Estimates, from a fitted model

For each compound: ML-estimated work function φ [eV]; ML-estimated melting point T_m [K]
AlSb2O2BrCl4, 5.34, 540
Hf2RuS6, 5.35, 1600
CH6NGeI3, 4.76, 490
Zn3Cd6SiSe11, 5.13, 1300
SrP6, 4.25, 1000
Ti5VSi6, 4.23, 2100
CeCoTe5, 4.67, 1200
GaNi2, 4.76, 1300
La3Si2, 2.88, 1700
La2B (I4/mcm, No. 140), 2.60, 1300
CoFSSr, 3.75, 1400
CuSb(PSe3)2, 5.22, 740
KFeAs (P4/nmm, No. 129), 2.17, 1200
La0.64Sr0.36CdO3, 4.57, 1700
BaAl6, 3.23, 1200
Y3S4, 3.58, 2000